Values estimated by a neural network for possibly hypothetical materials (not first-principles results):

ML-r2SCAN and r2SCAN+rVV10 predicts that C8H8INO4S in P-1 has an electronic permittivity of 3.01.